{"formula": "diphosphorus trisulfide (P2S3)", "sg": "P63", "xc": "ML-r2SCAN+rVV10", "bulk modulus B [GPa]": 15}
{"formula": "Sr4RhPt3", "sg": "R-3m", "xc": "ML-r2SCAN", "shear modulus [GPa]": 27}